Rough figures, taken from calculations and perturbed at random.

Approximate r²SCAN puts the energy change on moving the impurity from bulk silicon to the interface for Sb_Ge or Sb_Si at the Si0.5Ge0.5/Si(110) interface (sheet concentration of 1.19×10¹⁴ atoms/cm²) (remark: the alloy is an ordered stand-in) at about 0.02 eV.
Note that the approximate r²SCAN pair binding energy for (F_O–Y_Sn)[+2] from F_O[+1] + Y_Sn[+1] (isolated defects minus complex) for a F_O-Y_Sn pair in α-tin monoxide (remark: F_O–Y_Sn(+2) has rearranged away from the named sites) is about 0.45 eV.
Question: For a Cl_S-Cl_S pair in 2H-tungsten disulfide (P6_3/mmc), what is the pair binding energy for (Cl_S–Cl_S)[+1] from Cl_S[0] + Cl_S[+1] (isolated defects minus complex) in approximate r²SCAN? Answer: about -0.02 eV.
The approximate r²SCAN number for the migration barrier in the (0 0 1) plane of Sn migration by the interstitial mechanism in ZnO (P63mc, wurtzite, charge +2) is 1.10 eV.
Question: For the Al0.25Ga0.75As/GaAs(001) heterojunction with an interfacial S_As defect (sheet concentration of 1.56×10¹⁴ atoms/cm²), what is the dopant energy at the interface relative to that in bulk GaAs in approximate r²SCAN? Answer: about -0.10 eV.
The short answer is that the approximate r2SCAN (VASP, relaxed, spin orbit: False) n-SBH change for the amorphous Ti0.50(Si,Ge)0.50 contact to Si0.5Ge0.5 with Ge replaced by Sb at film site 1 (neighbouring atoms 3 Ti, 1 Ge and 3 Si, sample 21) is about 0.0 eV.
